Estimated by a model fitted to DFT

Crystal; Space group; Case; Method; Result
zinc-blende GaAs; F-43m; As on Ga's site next to interstitial K; ML-predicted HSE06 hybrid DFT; E_b (neutral pair from neutral constituents, isolated defects minus complex) 0.37 eV
hexagonal BN; -; Pt hopping between interstitial positions, 2+ charge state; ML-r2SCAN meta-GGA; migration barrier 0.59 eV
polar orthorhombic HfO2; -; As hopping between interstitial positions, 1+ charge state; ML-predicted HSE06 hybrid DFT; migration barrier 1.38 eV
cubic In2O3; -; complex of a Cl-on-O substitution and a Ni-on-In substitution; ML-HSE06 hybrid DFT; E_b (Cl(O)^+1 + Ni(In)^+1 -> (Cl(O)-Ni(In))^+2, isolated defects minus complex) 0.04 eV